{"compound": "trigonal BaMnIO6", "space_group": "P312", "method": "ML-HSE06", "estimated band gap [eV]": 2.0}
{"compound": "CaPdF5", "space_group": "C2/c", "method": "ML-HSE06", "estimated band gap [eV]": 2.7}